Estimates for ideal, clean interfaces

Pnma PdGe(101) on Fd-3m HfMo2(111) by ML-estimated r²SCAN+rVV10 -> work of interfacial separation 4.01 J/m^2
HfO<sub>2</sub> (110) [Fm-3m] on a MgSiN<sub>2</sub> (010) [Pna2<sub>1</sub>] substrate by ML-estimated r²SCAN+rVV10 -> work of interfacial separation 1.83 J/m^2
NbIr<sub>3</sub> (100) [Pm-3m] on a Ti<sub>2</sub>C (100) [Fd-3m] substrate by ML-estimated r²SCAN+rVV10 -> work of interfacial separation 4.85 J/m^2
Na (110) on a ZrSi (210) (FeB type) substrate by ML-estimated r²SCAN+rVV10 (remark: this method has passed no lab check, and failed one on pairs that react) -> work of separation (WoS) 1.06 J/m^2
MoO<sub>2</sub> (100) [P4<sub>2</sub>/mnm] on a Cr<sub>5</sub>B<sub>3</sub> (101) [I4/mcm] substrate by ML-estimated r²SCAN+rVV10 -> work of interfacial separation 3.17 J/m^2
CuAl<sub>2</sub> (110) [I4/mcm] on a La<sub>2</sub>BiO<sub>2</sub> (103) [I4/mmm] substrate by ML-estimated r²SCAN+rVV10 -> work of interfacial separation 1.48 J/m^2
HoS (100) [Fm-3m] on a NbRu (110) [P4/mmm] substrate by ML-estimated r²SCAN+rVV10 -> work of interfacial separation 2.39 J/m^2
Fm-3m VH2(111) on Fm-3m Cu(100) by ML-estimated r²SCAN+rVV10 -> work of interfacial separation 2.6 J/m^2
PrHg (111) [Pm-3m] on a Co<sub>2</sub>MnSi (111) [Fm-3m] substrate by ML-estimated r²SCAN+rVV10 -> work of interfacial separation 3.24 J/m^2
WC (10-10) [P-6m2] on an AlAs (100) [F-43m] substrate by ML-estimated r²SCAN+rVV10 (remark: this method failed a lab check: work of separation) -> work of interfacial separation 2.29 J/m^2
ZrAl<sub>3</sub> (001) [I4/mmm] on an AlInAs<sub>2</sub> (100) [P-4m2] [zincblende (110)] substrate by ML-estimated r²SCAN+rVV10 (remark: this method failed a lab check: work of separation) -> work of interfacial separation 1.43 J/m^2
FePd (101) [P4/mmm] on a Mo<sub>3</sub>Si (111) [Pm-3n] substrate by ML-estimated r²SCAN+rVV10 -> work of interfacial separation 3.95 J/m^2
CuBS<sub>2</sub> (101) [I-42d] on a NdPdBi (110) [F-43m] substrate by ML-estimated r²SCAN+rVV10 -> work of interfacial separation 1.3 J/m^2
Ho (0001) [P6<sub>3</sub>/mmc] on a KLuS<sub>2</sub> (10-14) [R-3m] substrate by ML-estimated r²SCAN+rVV10 (remark: this method failed a lab check: work of separation) -> work of interfacial separation 1.01 J/m^2
P63/mmc CrSb(0001) on P-3m1 CaMg2N2(0001) by ML-estimated r²SCAN+rVV10 (remark: this method failed a lab check: work of separation) -> work of interfacial separation 1.6 J/m^2
Os (0001) [P6<sub>3</sub>/mmc] on a Zr<sub>5</sub>Ge<sub>3</sub> (10-10) [P6<sub>3</sub>/mcm] substrate by ML-estimated r²SCAN+rVV10 -> work of interfacial separation 4.71 J/m^2
SnO (001) [P4/nmm] on a Ta<sub>3</sub>I<sub>7</sub> (001) [Cmce] substrate by ML-estimated r²SCAN+rVV10 -> work of interfacial separation 0.2 J/m^2
Pd (100) [Fm-3m] on a Ru (0001) [P6<sub>3</sub>/mmc] substrate by ML-estimated r²SCAN+rVV10 -> work of interfacial separation 4.42 J/m^2
Te<sub>2</sub>SO<sub>7</sub> (010) [Pmn2<sub>1</sub>] on a Ge (100) [Fd-3m] substrate by ML-estimated r²SCAN+rVV10 -> work of interfacial separation 0.45 J/m^2
ZrW<sub>2</sub> (110) [Fd-3m] on an Y<sub>2</sub>MoO<sub>6</sub> (010) [C2/c] substrate by ML-estimated r²SCAN+rVV10 (remark: this method failed a lab check: work of separation) -> work of interfacial separation 2.9 J/m^2
TaO<sub>2</sub> (100) [P4<sub>2</sub>/mnm] on a LiPd (10-10) [P-6m2] substrate by ML-estimated r²SCAN+rVV10 -> work of interfacial separation 1.17 J/m^2
TiRe (111) [Pm-3m] on a Ti<sub>3</sub>Al (0001) [P6<sub>3</sub>/mmc] substrate by ML-estimated r²SCAN+rVV10 -> work of interfacial separation 5.1 J/m^2
Er (0001) [P6<sub>3</sub>/mmc] on a NaScO<sub>2</sub> (0001) [R-3m] substrate by ML-estimated r²SCAN+rVV10 (remark: this method failed a lab check: work of separation) -> work of interfacial separation 0.96 J/m^2
Cu (110) [Fm-3m] on a CdZnTe<sub>2</sub> (001) [P-4m2] [zincblende (100)] substrate by ML-estimated r²SCAN+rVV10 (remark: this method failed a lab check: work of separation) -> work of interfacial separation 1.25 J/m^2